Learned estimates of DFT results for known or invented materials (not calculations):

With ML-hybrid DFT (HSE06), we obtain for orthorhombic CuRb2P in No. 63 a normal-incidence reflectivity from ε∞ of 0.155. Calculations on Sr6GaSi3N3O21 in P-1 with ML-DFT (r2SCAN) yield a Debye temperature from the mean phonon frequency of 888 K. Calculations on I4/mmm VNi3(101) on R-3m RbYS2(10-14) with ML-r2SCAN+rVV10 yield a potential step due to the interface dipole of 1.90 eV. Calculations on orthorhombic CrCo2V2 in No. 63 with ML-DFT (r2SCAN) yield a charge-current spin polarization Pj of 1 %.